Ga3Ti/amorphous HfO2 gate stack, with 7 O/nm² at the interface by ML-r2SCAN meta-GGA (remark: a learned potential made the glass) -> unrelaxed work of separation 3.18 J/m²